Estimated by a model fitted to DFT

At the ML-estimated HSE06 level, W on Hf's site next to interstitial Ni in monoclinic HfO2 [P21/c] (remark: shallow levels aren't counted) shows a transition level above valence band (0/-1) of 4.65 eV.